Surrogate-model predictions

With ML-r²SCAN+U, we obtain for Cr2GeLaO6 [Pmn21] a CBM effective mass of 1.62 m0.
Calculations on a (111)-oriented surface of Ti5As (titanium arsenide) [Cmmm] with ML-r²SCAN yield a workfunction of 3.63 eV.
Calculations on CsKPdCl4 (cesium potassium palladium chloride) [Pmmm] with ML-HSE yield a predicted band gap Eg of 3.15 eV.
With ML-r²SCAN, we obtain for PrPa2O6 (praseodymium protactinium oxide) [Immm] a compression modulus of 199 GPa.
Calculations on nitrogen incorporated on the tellurium sublattice in AgZn2InTe4 (silver zinc indium telluride) [I-42m] with ML-DD-RSH-CAM (remark: further charges may be stable) yield a (0/−) charge transition level above the VBM of 0.04 eV.
With ML-r²SCAN, we obtain for CaSb2O6 [P42/mnm] a valence-band hole effective mass of 2.11 m0.
With ML-LDA, we obtain for the neutral aluminum vacancy in Sc-Ag-Al compound Sc2AgAl3 [Fmmm] (in the aluminum-rich limit) a formation energy of 2.10 eV.
Calculations on Mn19UTe20 (manganese uranium telluride) [P-1] with ML-r²SCAN+U yield a predicted band gap Eg of 0.14 eV.
With ML-r²SCAN, we obtain for the Nb-Ca-Fe compound Nb2CaFe3 [P63/mmc] a formation enthalpy of 0.20 eV/atom.
Calculations on amorphous Al0.43Sr0.25Sn0.24Y0.08O1.5 with ML-r²SCAN+rVV10 (remark: a learned potential made the glass) yield a ΔE_form of -2.88 eV/atom.
With ML-r²SCAN, we obtain for the (110) surface of AgCuHgSiS4 [I-4] a γ_surf of 0.46 J/m2.
With ML-r²SCAN+rVV10, we obtain for the SrMg2Sb2(0001)/RbErS2(0001) interface (remark: this method failed a lab check) a work per unit area to separate the interface into two free surfaces of 0.17 J/m2.
Calculations on Er2ZnS4 (erbium zinc sulfide) [Fd-3m] with ML-r²SCAN yield a high-frequency dielectric constant of 5.86.
With ML-r²SCAN, we obtain for the Te–Mn exchange defect in Mn5Te4 (manganese telluride) [I4/m] (charge: 0) an energy cost of swapping two nearby atoms of 3.96 eV.
Calculations on Li2O (lithium oxide) [P42/mnm] with ML-r²SCAN yield a static relative permittivity of 6.42.
Calculations on amorphous silicon aluminum tungsten oxynitride (Al/(Si+Al+W) = 0.1, W/(Si+Al+W) = 0.06, N/(N+O) = 0.22) with ML-r²SCAN+rVV10 (remark: a learned potential made the glass) yield a volumetric mass density of 2.83 g/cm^3.